Estimated by a model fitted to DFT

With ML-estimated r2SCAN+rVV10, we obtain for Fm-3m Cu(111) on P63/mmc Tl(10-10) a work of separation of 1.7 J/m².
With ML-estimated r2SCAN+rVV10, we obtain for a Zr5Al3C(10-11) (P6_3/mcm)/SrAs(10-10) (P-62m) junction (remark: this method failed a lab check: work of separation) a work of separation of 2.1 J/m².
With ML-estimated r2SCAN+rVV10, we obtain for P63mc MoN(10-10) on R32 Ni3Se2(10-11) a work of separation of 1.8 J/m².
Calculations on a Ti3O(10-10) (P-31c)/SnO(001) (P4/nmm) junction with ML-estimated r2SCAN+rVV10 (remark: this method failed a lab check: work of separation) yield a work of separation of 1.2 J/m².
With ML-estimated r2SCAN+rVV10, we obtain for F-43m NiMnSb(111) on Im-3m Li(110) a work of separation of 1.9 J/m².
Calculations on a Ti2C(110) (Fd-3m)/TaN(10-10) (P-6m2) junction with ML-estimated r2SCAN+rVV10 yield a work of separation of 3.2 J/m².
With ML-estimated r2SCAN+rVV10, we obtain for P-6m2 WN(0001) on Im-3m Mo(110) a work of separation of 7 J/m².
Calculations on a Co2Si(001) (Pnma)/Sb(0001) (R-3m) junction with ML-estimated r2SCAN+rVV10 yield a work of separation of 1.8 J/m².
Calculations on a NaYS2(0001) (R-3m)/HfO2(10-1) (P2_1/c) junction with ML-estimated r2SCAN+rVV10 yield a work of separation of 0.6 J/m².
Calculations on an Y3TaO7(010) (C222_1)/BiOF(001) (P4/nmm) junction with ML-estimated r2SCAN+rVV10 yield a work of separation of 1 J/m².
With ML-estimated r2SCAN+rVV10, we obtain for a Ti5Te4(100) (I4/m)/Zr5Te6(11-20) (P-3m1) junction a work of separation of 0.6 J/m².
Calculations on Fm-3m Co2MnGa(100) on P4/nmm LaCuOSe(102) with ML-estimated r2SCAN+rVV10 (remark: this method failed a lab check: work of separation) yield a work of separation of 1.9 J/m².
Calculations on a Pd3Te2(021) (Cmcm)/InF3(01-12) (R-3c) junction with ML-estimated r2SCAN+rVV10 (remark: this method failed a lab check: work of separation) yield a work of separation of 0.7 J/m².
With ML-estimated r2SCAN+rVV10, we obtain for a Ti3AlC(100) (Pm-3m)/SrHg(100) (Pm-3m) junction a work of separation of 1.9 J/m².
With ML-estimated r2SCAN+rVV10, we obtain for an IrSi(010) (Pnma)/Ru(10-10) (P6_3/mmc) junction a work of separation of 4.5 J/m².
Calculations on a TiIr3(110) (Pm-3m)/CaZrO3(100) (Pnma) junction with ML-estimated r2SCAN+rVV10 (remark: this method failed a lab check: work of separation) yield a work of separation of 2.6 J/m².